{"formula": "Al0.4375Ga0.5625P0.3125Sb0.6875/Cd0.875Mg0.125S0.875Se0.125 on InP(001)", "xc": "ML-HSE06 with spin–orbit coupling", "remark": "this method failed a lab check", "valence band offset (Al0.4375Ga0.5625P0.3125Sb0.6875 relative to Cd0.875Mg0.125S0.875Se0.125) [eV]": 1.74}
{"formula": "MgHfBPd", "sg": "P4mm", "case": "(100) surface", "xc": "ML-r²SCAN", "electron work function [eV]": 3.83}